Learned estimates of DFT results for materials that may not exist (not calculations)

Calculations on SrTm2O4 [Pnma, No. 62] with ML-DFT (r2SCAN) yield an average phonon frequency of 286 cm^-1.
Calculations on SrLi3S4 [Cmmm, No. 65] with ML-r2SCAN+rVV10 yield an average phonon frequency of 214 cm^-1.
With ML-DFT (r2SCAN), we obtain for TiMnB [P63mc] an average phonon frequency of 346 cm^-1.
Calculations on Mg3B7O13F boracite with ML-DFT (r2SCAN) yield an average phonon frequency of 641 cm^-1.
Calculations on AuAlF6 [P-1] with ML-r2SCAN+rVV10 yield an average phonon frequency of 331 cm^-1.
With ML-r2SCAN+rVV10, we obtain for Fr2Al2Cd7Te8S3 [Cm, No. 8] an average phonon frequency of 129 cm^-1.
Calculations on AuSc5S8 [I4mm, No. 107] with ML-DFT (r2SCAN) yield an average phonon frequency of 216 cm^-1.
With ML-r2SCAN+rVV10, we obtain for Sc2Sb6Se9O3 [I-43m, No. 217] an average phonon frequency of 168 cm^-1.
With ML-r2SCAN+rVV10, we obtain for Li2ZnZrSb8O16 [C222] an average phonon frequency of 319 cm^-1.
With ML-DFT (r2SCAN), we obtain for TiW [Amm2, No. 38] an average phonon frequency of 176 cm^-1.
Calculations on Rb2PtI2Cl4 [Pm, No. 6] with ML-r2SCAN+rVV10 yield an average phonon frequency of 126 cm^-1.
With ML-DFT (r2SCAN), we obtain for Sr3C4 [Pm, No. 6] an average phonon frequency of 383 cm^-1.